Estimates for ideal, clean interfaces

Compound & Functional & Remark & Result \\
\hline
HoHg (111)/Ag3Sn (100) stack & ML-predicted r2SCAN+rVV10 & - & separation work 1.99 J/m2 \\
Fd-3m Lu2Ti2O7(100) on F-43m BeSe(100) & ML-predicted r2SCAN+rVV10 & - & separation work 1.21 J/m2 \\
PdCoO2 (0001)/Au (111) stack & ML-predicted r2SCAN+rVV10 & - & separation work 3.63 J/m2 \\
Pd3Sn (111)/Ti2AlC (0001) stack & ML-predicted r2SCAN+rVV10 & - & separation work 4.24 J/m2 \\
I4/mcm Cr5B3(101) on P4/nmm ThOS(001) & ML-predicted r2SCAN+rVV10 & this method failed a lab check: work of separation & separation work 2.24 J/m2 \\
Ta2N (0001)/In6WO12 (0001) stack & ML-predicted r2SCAN+rVV10 & this method failed a lab check: work of separation & separation work 3.53 J/m2 \\
TiAl(101) on HfSiO4(100) (zircon structure) & ML-predicted r2SCAN+rVV10 & this method failed a lab check: a work of adhesion's change between two substrates & ideal work of separation (W_sep) 1.24 J/m2 \\
SrTiO3 (100)/ZnSnP2 (100) stack & ML-predicted r2SCAN+rVV10 & - & separation work 0.59 J/m2 \\
LaNi2 (100)/PbTe (100) stack & ML-predicted r2SCAN+rVV10 & this method failed a lab check: work of separation & separation work 1.52 J/m2 \\
Gd3BiO3 (100)/TlBr (100) stack & ML-predicted r2SCAN+rVV10 & - & separation work 0.43 J/m2 \\
Pm-3m VRh3(100) on P4/nmm InBi(001) & ML-predicted r2SCAN+rVV10 & - & separation work 2.74 J/m2 \\
TiN (100)/BaNbO3 (110) stack & ML-predicted r2SCAN+rVV10 & - & separation work 1.23 J/m2 \\
Cs2TeCl6 (110)/Cu2GeS3 (010) stack & ML-predicted r2SCAN+rVV10 & - & separation work 0.32 J/m2 \\
NaCl (100)/RbO (001) stack & ML-predicted r2SCAN+rVV10 & - & separation work 0.17 J/m2 \\
ZrH2 (101)/InS (010) stack & ML-predicted r2SCAN+rVV10 & this method failed a lab check: work of separation & separation work 2.14 J/m2 \\
tetragonal GeO2 (110)/AgAlSe2 (101) stack & ML-predicted r2SCAN+rVV10 & - & separation work 1.16 J/m2 \\